{"formula": "Ni(111) on Ti-ended TiB2(0001) (aluminium diboride structure)", "xc": "ML-r²SCAN+rVV10", "remark": "this method failed a lab check", "work of separation (WoS) [J/m^2]": 5.57}
{"formula": "interface between In (101) and Sr-terminated SrZrO₃ (010) (orthorhombic perovskite type)", "xc": "ML-r²SCAN+rVV10", "remark": "this method failed a lab check", "work of separation (WoS) [J/m^2]": 0.72}
{"formula": "interface between Mo (110) and TaN-terminated Ta₂N (1̄21̄1) (ε-Fe2N type)", "xc": "ML-r²SCAN+rVV10", "remark": "this method failed a lab check", "work of separation (WoS) [J/m^2]": 4.68}
{"formula": "Pt3Sn(111) on MoSi2(110) (molybdenum disilicide structure)", "xc": "ML-r²SCAN+rVV10", "remark": "this method failed a lab check", "work of separation (WoS) [J/m^2]": 3.48}
{"formula": "interface between Fe (110) and LaOBr (001) (matlockite type)", "xc": "ML-r²SCAN+rVV10", "remark": "this method failed a lab check", "work of separation (WoS) [J/m^2]": 0.55}
{"formula": "interface between NiAl (110) and BiOCl (001) (matlockite type)", "xc": "ML-r²SCAN+rVV10", "remark": "this method failed a lab check", "work of separation (WoS) [J/m^2]": 0.31}
{"formula": "interface between Pb (111) and YF₃ (001) (β-YF3 type)", "xc": "ML-r²SCAN+rVV10", "remark": "this method failed a lab check", "work of separation (WoS) [J/m^2]": 0.39}
{"formula": "interface between Cu (001) and LaGaO₃ (010) (orthorhombic perovskite type)", "xc": "ML-r²SCAN+rVV10", "remark": "this method failed a lab check", "work of separation (WoS) [J/m^2]": 2.05}